# Values estimated by a neural network for known or invented materials

[ML-HSE06 with spin–orbit coupling] GaAs0.125Sb0.875/Hg0.3125Zn0.0625Cd0.625S heterostructure on InP(001) (remark: this method failed a lab check): conduction band offset of Hg0.3125Zn0.0625Cd0.625S with respect to GaAs0.125Sb0.875 = -0.9 eV